1. monoclinic manganese tungstate(111) surface (space group C2/c), from the bulk band edges: ML-DFT-r2SCAN VBM depth below vacuum 6.4 eV
2. Sc<sub>5</sub>Si<sub>3</sub> deposited on Si(110), with interfacial Zr: ML-r2SCAN with HSE06 band edges (remark: this method failed a lab check) E<sub>c</sub> − E<sub>F</sub> at the interface 0.2 eV